a-ZrO2-HfO2-Y2O3-TiO2 (molar ratio 43.6:39.4:6.4:10.6) | ML-r2SCAN+rVV10 (remark: a learned potential made the glass) | density ρ: 6.8 g/cc
(1 1 1) La4GaSn3 surface (space group Pmm2) | ML-r2SCAN | surface energy per unit area: 0.8 J/m²
NaMn4Nb4AgO12 (space group P4/mmm) | ML-r2SCAN | K0: 167 GPa
K2RaIrO4 (space group I-4m2) | ML-r2SCAN | electron effective mass: 5 m_0
ZnBe2Te3 (space group I-4m2) | ML-r2SCAN | predicted band gap: 2.2 eV
(-1 1 2) Li2UIn4TeO13 surface (space group P-1), from the bulk band edges | ML-r2SCAN | IP: 7.2 eV
Na2CoGeO4 (space group Pmn21), (120) surface | ML-RPBE | adsorption energy of atomic hydrogen at the GGA-RPBE level: 0.3 eV
1L α-In2Se3 (octahedral In down)/Sb (0001) | ML-r2SCAN+rVV10 | work per unit area to rigidly separate the interface: 0.3 J/m²